Formula & Symmetry & System & Theory & Work function Φ [eV] \\
\hline
Cu$_{8}$O$_{9}$ & C2/m & (10-1) facet & ML-r2SCAN & 6.0 \\
Zr$_{2}$RuGa$_{8}$ & P4/mmm & (100) facet & ML-PBEsol & 4.4 \\
In2RuO6 & P212121 & (103) surface & ML-r2SCAN & 6.2 \\
TiNb$_{3}$V & P2$_{1}$/m & (010) facet & ML-r2SCAN & 4.5 \\